ML estimates (not calculations):

amorphous In96Mg4 oxide / ML-r²SCAN (remark: a learned potential made the glass) / low-frequency dielectric constant 15.8
a-B24.4Ca10.1Al7.6O58 / ML-r²SCAN (remark: a learned potential made the glass) / low-frequency dielectric constant 6.88
a-Zn23.6W7.7Si7.3O61.4 / ML-r²SCAN (remark: a learned potential made the glass) / low-frequency dielectric constant 10.5
a-Sr29.5Ba20.5O50 / ML-r²SCAN (remark: a learned potential made the glass) / low-frequency dielectric constant 15.6
a-CrSnTe (atomic ratio Cr:Sn:Te = 16:6:78) / ML-r²SCAN (remark: a learned potential made the glass) / low-frequency dielectric constant 32.6
a-In19.9Ga8.9Zn7.3Sn4.5O59.4 / ML-r²SCAN (remark: a learned potential made the glass) / low-frequency dielectric constant 14.8
a-Al16.1Zr14.9K6.4Sr2.8O59.8 / ML-r²SCAN (remark: a learned potential made the glass) / low-frequency dielectric constant 12.8
amorphous Al48Na18Si18Zr16 oxide / ML-r²SCAN (remark: a learned potential made the glass) / low-frequency dielectric constant 8.8
a-B26Ga9.2Al4.8O60 / ML-r²SCAN (remark: a learned potential made the glass) / low-frequency dielectric constant 5.43
a-GeSbSe (atomic ratio Ge:Sb:Se = 10:26:64) / ML-r²SCAN (remark: a learned potential made the glass) / low-frequency dielectric constant 17.8
a-Zn27.3Al15.9Ga2.3O54.5 / ML-r²SCAN (remark: a learned potential made the glass) / low-frequency dielectric constant 10.6
a-Hf30.7B2.4Sr1O65.9 / ML-r²SCAN (remark: a learned potential made the glass) / low-frequency dielectric constant 18.0